formula & theory & remark & result \\
\hline
Al0.25Ga0.75As/Zn0.5625Cd0.4375S on Mo(110) & ML-HSE06 + SOC & this method failed a lab check & barrier height for electrons going from Al$_{0.25}$Ga$_{0.75}$As to Zn$_{0.5625}$Cd$_{0.4375}$S -0.4 eV \\
Cd$_x$Zn$_{1-x}$O (x = 0.1875)/AlN heterojunction on GaN(0001) & ML-HSE06 + SOC & this method failed a lab check & barrier height for electrons going from Cd$_{0.1875}$Zn$_{0.8125}$O to AlN 1.7 eV \\
In$_{0.4375}$Ga$_{0.5625}$As$_{0.625}$P$_{0.375}$/In$_x$Ga$_{1-x}$P (x = 0.8125) heterojunction on In$_{0.125}$Al$_{0.875}$As(001) & ML-HSE06 + SOC & this method failed a lab check & barrier height for electrons going from In$_{0.4375}$Ga$_{0.5625}$As$_{0.625}$P$_{0.375}$ to In$_{0.8125}$Ga$_{0.1875}$P 0.1 eV \\
InAs/AlAs$_{1-x}$Sb$_x$ (x = 0.9375) heterojunction on GaSb(001) & ML-HSE06 + SOC & this method failed a lab check & barrier height for electrons going from InAs to AlAs$_{0.0625}$Sb$_{0.9375}$ 1.4 eV \\
Si0.59375Ge0.40625/Si0.46875Ge0.53125 on Si(001) & ML-HSE06 + SOC & this method failed a lab check & barrier height for electrons going from Si$_{0.59375}$Ge$_{0.40625}$ to Si$_{0.46875}$Ge$_{0.53125}$ 0.1 eV \\
Ge/Si0.0625Ge0.90625Sn0.03125 on Si0.25Ge0.75(001) & ML-HSE06 + SOC & this method failed a lab check & barrier height for electrons going from Ge to Si$_{0.0625}$Ge$_{0.90625}$Sn$_{0.03125}$ 0.0 eV \\
InAs/CdS$_{1-x}$Se$_x$ (x = 0.8125) heterojunction on MgTe(001) & ML-HSE06 + SOC & this method failed a lab check & barrier height for electrons going from InAs to CdS$_{0.1875}$Se$_{0.8125}$ 0.5 eV \\
In$_x$Al$_{1-x}$As (x = 0.75)/In$_{0.0625}$Al$_{0.9375}$As$_{0.4375}$P$_{0.5625}$ heterojunction on GaAs(001) & ML-HSE06 + SOC & this method failed a lab check & barrier height for electrons going from In$_{0.75}$Al$_{0.25}$As to In$_{0.0625}$Al$_{0.9375}$As$_{0.4375}$P$_{0.5625}$ 0.2 eV \\